Properties predicted by machine learning for known or invented materials.

We ran ML-r2SCAN on a Ti2Ni3Zn(0001) slab in No. 164 and found that its E_vac − E_F is 4.57 eV.